# Neural-network predictions for possibly hypothetical materials

With ML-r2SCAN with HSE06 band edges, we obtain for interstitial H in CaAgSb in Pnma (remark: further charges may be stable) a charge-state transition level (0/−) referenced to the VBM of 0.00 eV. Calculations on Ba3SrNi2Ag2Te12 in P-1 with ML-HSE06 yield a predicted E_gap of 0.14 eV. With ML-r2SCAN, we obtain for monoclinic Ge3Ir2OF17 in P2_1/c a shear modulus μ of 22.5 GPa. With ML-r2SCAN, we obtain for orthorhombic RuMn2Al3Ge3 in Amm2 a predicted E_gap of 0.00 eV.